These calculated values have been blurred a little, so none is exact.

Checked the approximate HSE06 + SOC barrier height for electrons going from GaAs to Al0.875Ga0.125P0.875Sb0.125 for a GaAs/Al0.875Ga0.125P0.875Sb0.125 heterostructure (substrate: GaAs(001)) and got -0.2 eV.
The EF − Ev at the interface for crystalline NiW/HfSiO4, with 7 interfacial O atoms per nm² (remark: a learned potential made the glass; doubtful), according to approximate r2SCAN with HSE06 band edges, is about 3.44 eV.
[approximate r2SCAN] The solute–vacancy pair binding energy (negative = repulsive) for migration of the Sn_Nb–V_Nb pair in Nb (Im-3m, bcc) is about 0.4 eV.
Modelling boron sitting on aluminum or gallium sites where the Al0.5Ga0.5As layer meets the underlying GaAs(001) (1.56·10¹⁴ at./cm²) with approximate r2SCAN, one finds that the shift in band alignment of Al0.5Ga0.5As with respect to GaAs is about 0.0 eV.
When the monoclinic Hf2Te(001)/trigonal HfS2(0001) contact (remark: this method failed a lab check: a barrier's change between two metals on one substrate) is treated with approximate r2SCAN+rVV10 with HSE06 band edges, the Ec − EF at the interface is about 0.24 eV.
Applied to the MoO3/GaSe vdW heterojunction (remark: unreliable, as it has next to no gap; this method failed a lab check: barrier for holes), approximate r2SCAN+rVV10 with HSE06 band edges gives the barrier height for holes going from GaSe to MoO3 as about 2.33 eV.
Checked the approximate HSE06 migration energy barrier Em parallel to the (0 0 1) plane for Co migration by the interstitial mechanism in WSe2 (P63/mmc, bulk 2H, charge 0, unpaired electrons: 1) (remark: At the lowest form or the saddle a carrier is only weakly bound, and spreads over much of the supercell) and got about 1.09 eV.
The value we adopt for the approximate HSE06 + SOC barrier height for electrons going from Hg0.1875Cd0.8125S0.5Se0.5 to In0.8125Al0.1875As of Hg0.1875Cd0.8125S0.5Se0.5/In0.8125Al0.1875As on In0.8125Al0.1875As(110) (remark: this method failed a lab check: barrier for electrons) is 0.17 eV.
This section concerns an In0.25Al0.75As0.9375P0.0625/In0.375Al0.625As0.5P0.5 heterostructure (substrate: GaAs0.6875Sb0.3125(001)), whose barrier height for holes going from In0.25Al0.75As0.9375P0.0625 to In0.375Al0.625As0.5P0.5 in approximate HSE06 + SOC is 0.13 eV.
Approximate r2SCAN puts the lowest energy found at a separation of 4.57 Å relative to the nearest-neighbor pair (charge state +3) for the Si_Zn-Cl_O associate in wurtzite ZnO (P63mc) at about -0.9 eV.
Approximate HSE06 puts the bulk-to-interface segregation energy ΔE_seg (Si0.5Ge0.5 bulk reference) for substitutional As on Ge or Si sites at the Si0.5Ge0.5/Si(001) interface (1.69·10¹⁴ at./cm²) (remark: the alloy is an ordered stand-in) at -0.04 eV.
The approximate r2SCAN+rVV10 with HSE06 band edges barrier height for electrons going from Sb2Te3 to PtSe2 for the PtSe2/Sb2Te3 vdW heterojunction is 0.35 eV.
We report the approximate HSE06 metastable trap level Et − Ev (+4/+3) for the Ge_In-C_O associate in bixbyite In2O3 (Ia-3) as about 1.0 eV.
In the approximate r2SCAN description of boron sitting on gallium or indium sites where the In0.5Ga0.5P layer meets the underlying GaAs(001) (1.56·10¹⁴ at./cm²), the energy change on moving the impurity from the main interface site to the In site in the first atomic layer of In0.5Ga0.5P is about 0.14 eV.
The table lists the approximate r2SCAN (VASP, relaxed) segregation energy ΔE_seg vs. bulk for sample 2 of silicon contacted by amorphous Co0.50Si0.50 with the Si atom at site 4 of plane 2 (adjacent to 1 Co and 4 Si) replaced by Sb as about -0.93 eV.
Our approximate HSE06 estimate of the E_mig for 3D diffusion for interstitial vanadium diffusion in BAs (F-43m, zinc-blende, singly positive, unpaired electrons: 2) is 2.28 eV.
With the approximate r2SCAN functional, the energy difference ΔE (Ga site in the bulk-like region of GaSb minus main interfacial site) for Be substituting for Ga at the InAs/GaSb(001) heterointerface (1.33·10¹⁴ at./cm²) works out to about 0.1 eV.
